formula & space group & system & method & workfunction [eV] \\
\hline
ZrTe2Se & P21/m & (102) surface & ML-r²SCAN+D4 & 4.70 \\
palladium nitride (Pd₅N₆) & P6₃/mcm, No. 193 & (11-22) face & ML-r2SCAN & 4.92 \\
Yb-Zn compound YbZn & Pm-3m, No. 221 & (110) face & ML-r2SCAN & 3.27 \\
Ba8Sr2Ca3Pt4 & Fm-3m & (110) surface & ML-r2SCAN & 2.41 \\